Surrogate-model predictions for real and hypothetical materials (not first-principles results).

crystal; space group; case; theory; E_f [eV]
tetragonal Ni17Ge4Se4; P4mm; neutral Se vacancy (VSe), Se-rich; ML-r2SCAN+rVV10; 2.3
monoclinic Y2Hf3N6 (yttrium hafnium nitride); C2/m; neutral N vacancy (VN), N-rich; ML-r²SCAN; 3.2
rhombohedral Pr5Co2B6 (praseodymium cobalt boride); R-3m; neutral Co vacancy (VCo), Co-rich; ML-r²SCAN; 1.7
monoclinic SrSi6W2O24; C2/m; neutral O vacancy (VO), O-rich; ML-r2SCAN+U; 0.5
tetragonal HfMn4GaGe2Pd4; P4/mmm; neutral Ge vacancy (VGe), Ge-rich; ML-r²SCAN; 1.8
Mn4Sb4Te5Se5; Pc; neutral Te vacancy, Te-rich; ML-r2SCAN+rVV10; 1.4
orthorhombic intermetallic MnCuGaAl; Pmmm; neutral Mn vacancy (VMn), Mn-rich; ML-r²SCAN; 0.8
In3W; Fm-3m; neutral W vacancy, W-rich; ML-r²SCAN; -0.6